Task: estimate the ML-r²SCAN+rVV10 result for tetragonal ZrPb2Tl2S5 [No. 76] (temperature: 300).
Answer: average lattice thermal conductivity κ_L at 300 K without isotope scattering (Boltzmann transport equation, r2SCAN) 0.65 W m-1 K-1

Q: What does ML-DFT (r2SCAN) give for trigonal K6SiPd3C7 [No. 164] (at T = 300 K)?
A: The isotopically pure lattice thermal conductivity is 4.3 W m-1 K-1.

Q: What does ML-DFT (r2SCAN) give for Zn6SnSb2Br2O9 [P21/m] (at 300 K)?
A: The isotopically pure lattice thermal conductivity is 1.45 W m-1 K-1.

Task: estimate the ML-DFT (r2SCAN) result for monoclinic ScLaTe2Se2 [No. 14] (temperature: 300).
Answer: average lattice thermal conductivity κ_L at 300 K without isotope scattering (Boltzmann transport equation, r2SCAN) 0.85 W m-1 K-1

Q: What does ML-DFT (r2SCAN) give for Mg2Cu2SiSe4S [Pmn21] (at 300 K)?
A: The isotopically pure lattice thermal conductivity is 3.4 W m-1 K-1.

Task: estimate the ML-DFT (r2SCAN) result for tetragonal ZnSiAl2 [No. 122].
Answer: average lattice thermal conductivity κ_L at 300 K without isotope scattering (Boltzmann transport equation, r2SCAN) 9.1 W m-1 K-1

Q: What does ML-DFT (r2SCAN) give for monoclinic La2O3 (lanthanum(III) oxide) [No. 12] (at T = 300 K)?
A: The isotopically pure lattice thermal conductivity is 2.47 W m-1 K-1.

Task: estimate the ML-r²SCAN+U result for orthorhombic RuY3O6 [No. 36] (at T = 300 K).
Answer: isotopically pure lattice thermal conductivity 4.4 W m-1 K-1

Q: What does ML-r²SCAN+rVV10 give for KSmSe2 [R-3m] (at 300 K)?
A: The isotopically pure lattice thermal conductivity is 4.2 W m-1 K-1.

Task: estimate the ML-DFT (r2SCAN) result for triclinic KSr2HP2O8 [No. 2] (at T = 300 K).
Answer: isotopically pure lattice thermal conductivity 1.35 W m-1 K-1

Q: What does ML-DFT (r2SCAN) give for AlGaSbP3 [Imm2] (temperature: 300)?
A: The average lattice thermal conductivity κ_L at 300 K without isotope scattering (Boltzmann transport equation, r2SCAN) is 21.8 W m-1 K-1.

Q: What does ML-DFT (r2SCAN) give for rhombohedral BiY3O6 [No. 148] (at T = 300 K)?
A: The isotopically pure lattice thermal conductivity is 3.3 W m-1 K-1.

Q: What does ML-DFT (r2SCAN) give for orthorhombic CaRbP3O9 [No. 62] (at T = 300 K)?
A: The isotopically pure lattice thermal conductivity is 0.96 W m-1 K-1.

Task: estimate the ML-r²SCAN+rVV10 result for rhombohedral HfCuP2Se6 [No. 146].
Answer: average lattice thermal conductivity κ_L at 300 K without isotope scattering (Boltzmann transport equation, r2SCAN) 1.39 W m-1 K-1

Task: estimate the ML-DFT (r2SCAN) result for monoclinic La4N2S3 [No. 15] (at T = 300 K).
Answer: isotopically pure lattice thermal conductivity 2.90 W m-1 K-1

Q: What does ML-DFT (r2SCAN) give for Er2In3As5Se6O9 [P63cm]?
A: The average lattice thermal conductivity κ_L at 300 K without isotope scattering (Boltzmann transport equation, r2SCAN) is 1.60 W m-1 K-1.

Task: estimate the ML-r²SCAN+rVV10 result for monoclinic Fr2H2Se [No. 15] (temperature: 300).
Answer: average lattice thermal conductivity κ_L at 300 K without isotope scattering (Boltzmann transport equation, r2SCAN) 0.67 W m-1 K-1

Task: estimate the ML-DFT (r2SCAN) result for GaAlTeO6 [Cmmm].
Answer: average lattice thermal conductivity κ_L at 300 K without isotope scattering (Boltzmann transport equation, r2SCAN) 25.6 W m-1 K-1

Q: What does ML-DFT (r2SCAN) give for trigonal Mg2BaAs2 [No. 164] (at T = 300 K)?
A: The isotopically pure lattice thermal conductivity is 6.9 W m-1 K-1.

Q: What does ML-r²SCAN+rVV10 give for BaSrAg2P2 [P1]?
A: The average lattice thermal conductivity κ_L at 300 K without isotope scattering (Boltzmann transport equation, r2SCAN) is 2.01 W m-1 K-1.

Task: estimate the ML-DFT (r2SCAN) result for ZrGe3O8 [Pmmm] (temperature: 300).
Answer: average lattice thermal conductivity κ_L at 300 K without isotope scattering (Boltzmann transport equation, r2SCAN) 19.7 W m-1 K-1

Q: What does ML-r²SCAN+rVV10 give for monoclinic TiAl2MgN4 [No. 15]?
A: The average lattice thermal conductivity κ_L at 300 K without isotope scattering (Boltzmann transport equation, r2SCAN) is 29.4 W m-1 K-1.

Task: estimate the ML-r²SCAN+rVV10 result for rhombohedral Ga6Cd5Li2S15 [No. 146] (at T = 300 K).
Answer: isotopically pure lattice thermal conductivity 3.9 W m-1 K-1

Task: estimate the ML-DFT (r2SCAN) result for tetragonal BeFeSi [No. 107].
Answer: average lattice thermal conductivity κ_L at 300 K without isotope scattering (Boltzmann transport equation, r2SCAN) 43 W m-1 K-1

Task: estimate the ML-r²SCAN+rVV10 result for Sr2BaBi2 [P-3m1] (at 300 K).
Answer: isotopically pure lattice thermal conductivity 1.40 W m-1 K-1

Q: What does ML-DFT (r2SCAN) give for trigonal CuAcTeO6 [No. 149] (at T = 300 K)?
A: The isotopically pure lattice thermal conductivity is 7.6 W m-1 K-1.

Q: What does ML-r²SCAN+rVV10 give for HgGaSbTe [P21/c] (at 300 K)?
A: The isotopically pure lattice thermal conductivity is 0.90 W m-1 K-1.

Q: What does ML-r²SCAN+rVV10 give for cubic CaTe (calcium monotelluride) [No. 225] (at T = 300 K)?
A: The isotopically pure lattice thermal conductivity is 12.9 W m-1 K-1.

Q: What does ML-DFT (r2SCAN) give for monoclinic ZrO4Se [No. 11] (at T = 300 K)?
A: The isotopically pure lattice thermal conductivity is 3.22 W m-1 K-1.

Task: estimate the ML-DFT (r2SCAN) result for monoclinic Nb2Mg2O7 [No. 12] (at T = 300 K).
Answer: isotopically pure lattice thermal conductivity 3.03 W m-1 K-1

Q: What does ML-DFT (r2SCAN) give for Au3ScO6 [P-1] (at 300 K)?
A: The isotopically pure lattice thermal conductivity is 10.7 W m-1 K-1.

Q: What does ML-r²SCAN+rVV10 give for NaNbO3 [Cc]?
A: The average lattice thermal conductivity κ_L at 300 K without isotope scattering (Boltzmann transport equation, r2SCAN) is 2.53 W m-1 K-1.